Learned estimates of DFT results for possibly hypothetical materials.

Compound & Theory & Work of adhesion W$_{adh}$ for rigid separation [J/m²] \\
\hline
monolayer h-BN on Re(0001) & ML-r2SCAN+rVV10 & 0.89 \\
1L PtS$_2$ in contact with Ru(11-20) & ML-r2SCAN+rVV10 & 4.72 \\